Estimates, from a fitted model

# ML-estimated band gap [eV]; ML-estimated enthalpy of formation [eV/atom]; ML-estimated Debye temperature Θ_D [kelvin]; ML-estimated volume modulus [GPa]; ML-estimated highest zone-centre phonon frequency [THz]
Nb4Ag2S11: 1.1, -0.87, 246, 62, 13.6
KAsGe: 0.9, -0.41, 257, 35.7, 7.95
HgAl2Te4: 1.8, -0.50, 182, 33.0, 10.1
CoSi3P2.1N0.9: 1.5, -0.44, 623, 131, 20.4
Ba3TlO4Br: 2.7, -2.37, 215, 54, 17.0
Si3As3Zn: 1.4, -0.21, 368, 63, 13.9
La4.7Yb0.3Cu6.33S7O4 [Imma]: 1.8, -1.96, 306, 86, 15.3
Tl4Te0.4PbSe2.6: 0.35, -0.37, 127, 30.5, 4.24
CdIn2SiSeS5: 2.7, -0.78, 229, 38.1, 16.2
La4Eu3S9: 1.6, -2.48, 269, 67, 8.36
Ge0.6Sn0.4O2: 4.1, -1.96, 607, 202, 25.9
Rb2SrSn0.95Ge0.05S4 [R3c]: 3.2, -1.43, 191, 22.2, 10.9
La3CuTe5: 0.8, -1.52, 211, 54, 5.14
Sr2Ni0.53Zn0.47TeO6: 3.8, -2.27, 391, 136, 23.0
Cu2CdSnTeSe3: 0.9, -0.39, 211, 56, 6.88
Cs3P7: 2.3, -0.52, 147, 11.5, 18.2
CuBSO: 3.5, -1.18, 408, 96, 35.4
CdLa1.92Nb0.08S4: 2.4, -1.94, 252, 67, 10.2
Zn0.94Co0.06O: 3.3, -1.77, 421, 143, 17.4
Sn6SeO8 [P6_3mc]: 2.2, -1.56, 258, 44.1, 20.6
Li4Mg(SiSe3)2: 3.1, -1.14, 259, 39.3, 14.1
C12Cl10O: 2.2, -0.15, 192, 10.5, 49.1
In8S3.34Te11.66: 1.2, -0.39, 164, 24.8, 8.36
Al0.28In0.04Ga0.68N0.4O0.6: 3.6, -1.78, 514, 137, 24.3
Si0.3Ge0.7O2: 5.9, -2.31, 437, 53, 31.7
Lu3TlI10: 3.4, -1.39, 106, 14.1, 5.01
Bi0.04Te0.06Pb0.882Ba0.098Se0.98: 0.43, -0.62, 173, 47.7, 2.66
Ga0.5424Nb4In0.3616S8 [P6_3/mmc]: 0.18, -1.16, 317, 86, 14.0
Na0.85K0.15AlO2: 6.0, -2.93, 561, 81, 25.6
TiCu2Te6Se15: 0.9, -0.20, 172, 25.6, 8.74
BrCdPS2: 2.7, -0.59, 199, 30.6, 14.5
Y2SeO2: 3.7, -3.57, 415, 114, 13.3